Machine-learning estimates, not calculations

SiC, substitutional Ru on the Si sublattice diffusing with a Si vacancy carrying total charge -1, 3C | ML-estimated r2SCAN | rate-limiting migration barrier: 3.73 eV